Calculated results with some random noise added

At the approximate HSE06 level, N on O's site in Hf0.5Zr0.5O2 in hafnia's polar orthorhombic form, with Hf and Zr in alternate (001) planes shows a transition level above valence band (+2/+1) of 1.4 eV.